Mg2ScSbO6 [R3, no. 146] by ML-HSE06 → ε∞ 3.52